# Properties predicted by machine learning for materials that may not exist (not simulated directly)

At the ML-DFT-r2SCAN level, rhombohedral AgBiO$_{6}$Sn$_{2}$ (R3, no. 146) shows an optical dielectric constant calculated with r2SCAN of 5.2. According to ML-DFT-r2SCAN, tetragonal As$_{4}$CdIn$_{2}$Si (I$\bar{4}$, no. 82) has an optical dielectric constant calculated with r2SCAN of 12. At the ML-HSE06, on the structure from r²SCAN+U level, Zn2Ge2O7 (P-1) shows an ε$_{∞}$ (HSE06) of 3.1. At the ML-DFT-r2SCAN level, monoclinic KNaO$_{14}$Si$_{4}$Ta$_{2}$ (Pc, no. 7) shows an optical dielectric constant calculated with r2SCAN of 2.9. At the ML-r²SCAN+U and PBEsol+U level, Bi3FeO6 (R-3) shows an electronic dielectric constant of 7.0. At the ML-DFT-HSE06 level, monoclinic Bi$_{2}$Cl$_{8}$Hg$_{3}$S$_{2}$ (C2/m, no. 12) shows an electronic dielectric constant of 4.5. At the ML-r²SCAN and r²SCAN+rVV10 level, monoclinic I$_{8}$NbTa (C2/m, no. 12) shows an electronic dielectric constant of 6.7. At the ML-DFT-r2SCAN level, Sr2BiAlS5 (Cmc21) shows an optical dielectric constant calculated with r2SCAN of 6.0. According to ML-DFT-HSE06, monoclinic Ba$_{2}$S$_{8}$Sn$_{3}$ (C2/m, no. 12) has an electronic dielectric constant of 5.4. According to ML-DFT-r2SCAN, tetragonal Ba$_{13}$Hg$_{2}$Te$_{13}$ (I4/mmm, no. 139) has an optical dielectric constant calculated with r2SCAN of 5.9. According to ML-DFT-HSE06, orthorhombic Ba$_{9}$La$_{2}$O$_{36}$Ti$_{12}$ (Fmmm, no. 69) has an electronic dielectric constant of 5.1. According to ML-DFT-r2SCAN, Sr2Si5N8 (Pmn21) has an electronic dielectric constant of 4.2. At the ML-r²SCAN0 level, NbAlV$_2$Bi$_2$O$_{12}$ (#105) shows an electronic dielectric constant of 4.9. According to ML-DFT-r2SCAN, orthorhombic Al$_{2}$Se$_{4}$Sr (Cccm, no. 66) has an electronic dielectric constant of 4.9. At the ML-DFT-HSE06 level, monoclinic Cs$_{2}$H$_{4}$O$_{6}$Te (C2/c, no. 15) shows an electronic dielectric constant of 2.6. According to ML-DFT-r2SCAN, trigonal gadolinium oxysulfide (Gd$_{2}$O$_{2}$S) (P$\bar{3}$m1, no. 164) has an electronic dielectric constant of 4.9.